Machine-learning estimates

Calculations on spinel Lu2CdS4 with ML-r²SCAN (remark: without LO-TO splitting) yield a highest zone-center phonon frequency of 340 cm-1. With ML-r2SCAN+rVV10, we obtain for RaInAg2SnS5 in I222 (remark: without LO-TO splitting) a highest zone-center phonon frequency of 343 cm-1. Calculations on LuTi3O7F in Pm with ML-r2SCAN+rVV10 (remark: without LO-TO splitting) yield a highest zone-center phonon frequency of 849 cm-1. With ML-r²SCAN, we obtain for Ga2Zr2O7 in C2/m (remark: without LO-TO splitting) a highest zone-center phonon frequency of 892 cm-1. With ML-r²SCAN, we obtain for YIn6HfO12 in P-42_1m (remark: without LO-TO splitting) a highest zone-center phonon frequency of 645 cm-1. Calculations on Sr14Cr9Ge12B12 in C2/c with ML-r²SCAN (remark: without LO-TO splitting) yield a highest zone-center phonon frequency of 848 cm-1. Calculations on Rb3YAc2Te6 in C2/m with ML-r2SCAN+rVV10 (remark: without LO-TO splitting) yield a highest zone-center phonon frequency of 146 cm-1. Calculations on Zn3Zr2TiN6 in Pna2_1 with ML-r2SCANh (remark: without LO-TO splitting) yield a highest zone-center phonon frequency of 791 cm-1. Calculations on TiSi in F-43m with ML-HSEsol (remark: without LO-TO splitting) yield a highest zone-center phonon frequency of 374 cm-1. Calculations on Y7Sc16V8O8 in Cc with ML-r2SCANh (remark: without LO-TO splitting) yield a highest zone-center phonon frequency of 478 cm-1. With ML-r²SCAN, we obtain for AlIn3SiGeP6 in P-43m (remark: without LO-TO splitting) a highest zone-center phonon frequency of 444 cm-1. With ML-r2SCAN+rVV10, we obtain for GeTe2 in I-42d (remark: without LO-TO splitting) a highest zone-center phonon frequency of 242 cm-1. With ML-r²SCAN, we obtain for CuAl5Se8 in C2 (remark: without LO-TO splitting) a highest zone-center phonon frequency of 404 cm-1. Calculations on Cd4BeS5 in I-4 with ML-r²SCAN (remark: without LO-TO splitting) yield a highest zone-center phonon frequency of 473 cm-1. Calculations on Cs4Ra3Ca3I16 in P4_2bc with ML-r2SCAN+rVV10 (remark: without LO-TO splitting) yield a highest zone-center phonon frequency of 185 cm-1. With ML-r2SCAN+U, we obtain for Sr2LaSO6 in C2/m (remark: without LO-TO splitting) a highest zone-center phonon frequency of 862 cm-1. Calculations on Ba2TlF8 in Imm2 with ML-r²SCAN (remark: without LO-TO splitting) yield a highest zone-center phonon frequency of 459 cm-1. With ML-r²SCAN, we obtain for La2CuPdO6 in R-3 (remark: without LO-TO splitting) a highest zone-center phonon frequency of 590 cm-1. With ML-r2SCAN+U, we obtain for Mg2AlCr2Mo5O15 in P2_1/c (remark: without LO-TO splitting) a highest zone-center phonon frequency of 747 cm-1. Calculations on CaCu2SiS4 in I222 with ML-r²SCAN (remark: without LO-TO splitting) yield a highest zone-center phonon frequency of 516 cm-1. With ML-r²SCAN, we obtain for Sr2InAlO5 in P-1 (remark: without LO-TO splitting) a highest zone-center phonon frequency of 805 cm-1. With ML-r2SCAN+rVV10, we obtain for Cs2TiAs2 in Ibam (remark: without LO-TO splitting) a highest zone-center phonon frequency of 337 cm-1. With ML-r²SCAN, we obtain for pirquitasite (Ag2ZnSnS4) in I-4 (remark: without LO-TO splitting) a highest zone-center phonon frequency of 341 cm-1. With ML-r²SCAN, we obtain for Cs2TlPb in Cmcm (remark: without LO-TO splitting) a highest zone-center phonon frequency of 129 cm-1.